Estimated by a model fitted to DFT

Compound & Theory & Remark & Interfacial work of separation [J/m²] \\
\hline
cubic lanthanum (111) on top of monoclinic niobium diarsenide (001) & ML-estimated r²SCAN+rVV10 & - & 3.79 \\
cubic TiRu (110) on top of B2 HoRh (111) & ML-estimated r²SCAN+rVV10 & - & 3.66 \\
silver (111) coating on titanium monosilicide (210) & ML-estimated r²SCAN+rVV10 & this method has passed no lab check, and failed one on pairs that react & 1.99 \\
fcc silver (100) on top of orthorhombic AlO$_{2}$H (100) & ML-estimated r²SCAN+rVV10 & this method failed a lab check: work of separation & 0.43 \\
cubic LaPd$_{3}$ (110) on top of orthorhombic tetraindium triselenide (010) & ML-estimated r²SCAN+rVV10 & this method failed a lab check: work of separation & 1.41 \\
tetragonal AlInAs$_{2}$ (100) [zincblende (110)] on top of spinel zinc rhodium oxide (110) & ML-estimated r²SCAN+rVV10 & - & 3.29 \\
Fm-3m Ca(111) on P63/mmc Nb2AlC(0001) & ML-estimated r²SCAN+rVV10 & - & 2.15 \\
P63/mmc Zr(10-10) on Fm-3m LaMg3(100) & ML-estimated r²SCAN+rVV10 & - & 2.29 \\